Surrogate-model predictions

With surrogate HSE06, we obtain for the N_O-Te_O complex in HfO2 (space group Pca21) (remark: shallow levels aren't counted) a ε(+1/-1) above the valence band maximum of 2.69 eV. Calculations on a complex of an Al_Si substitution and Zn replacing a C atom in 3C-SiC with estimated HSE06 yield a binding energy of the -1 complex of 0.52 eV.